Machine-learning estimates, not calculations

surrogate r2SCAN+rVV10 run on cubic TbHg(110) on top of orthorhombic dinickel germanide (001) finished: work of separation = 3.49 J/m²
surrogate r2SCAN+rVV10 run on orthorhombic yttrium monosilicide (010) on top of cubic YPt₃(110) finished: work of separation = 4.48 J/m²
surrogate r2SCAN+rVV10 run on hexagonal tantalum disilicide (0001) on top of bcc chromium(111) finished: work of separation = 3.91 J/m²
surrogate r2SCAN+rVV10 run on cubic iron(110) on top of β′-NbRu(111) finished: work of separation = 4.51 J/m²
surrogate r2SCAN+rVV10 run on tetragonal Ba₃TiS₅(001) on top of orthorhombic PtGeSe(010) finished: work of separation = 0.83 J/m²
surrogate r2SCAN+rVV10 run on β-Mo₂N(001) on top of rhombohedral RbYS₂(0001) (remark: this method failed a lab check: work of separation) finished: work of separation = 0.27 J/m²
surrogate r2SCAN+rVV10 run on trigonal Hf₂N₂S(0001) on top of cubic gallium nitride (111)A finished: work of separation = 3.36 J/m²
surrogate r2SCAN+rVV10 run on cubic TiW(100) [bcc (100)] on top of cubic ceria(110) (remark: this method failed a lab check: work of separation) finished: work of separation = 2.94 J/m²
surrogate r2SCAN+rVV10 run on Pnma NiSi(011) on P4/mbm Ta3B2(100) finished: work of separation = 5.25 J/m²
surrogate r2SCAN+rVV10 run on antiperovskite Ti₃InN(100) on top of chalcopyrite magnesium germanium phosphide (101) (remark: this method failed a lab check: work of separation) finished: work of separation = 2.6 J/m²
surrogate r2SCAN+rVV10 run on Fd-3m Ge(111) on P-3m1 SrMg2As2(0001) finished: work of separation = 1.19 J/m²
surrogate r2SCAN+rVV10 run on orthorhombic K₂PtS₂(011) on top of tetragonal barium trisulfide (100) finished: work of separation = 0.37 J/m²
surrogate r2SCAN+rVV10 run on β-W(100) on top of Chevrel-phase Mo₃Te₄(101̄1) finished: work of separation = 2.65 J/m²
surrogate r2SCAN+rVV10 run on hexagonal Pt₂Ge(101̄0) on top of tetragonal RuIn₃(001) (remark: this method failed a lab check: work of separation) finished: work of separation = 2.81 J/m²
surrogate r2SCAN+rVV10 run on platinum(111)/orthorhombic perovskite-structured strontium hafnate (001) (remark: this method failed a lab check: a work of adhesion's change between two substrates) finished: work of separation = 1.47 J/m²
surrogate r2SCAN+rVV10 run on monoclinic Co₂Al₉(001) on top of AlB2-type ThNi₂(101̄0) finished: work of separation = 4.28 J/m²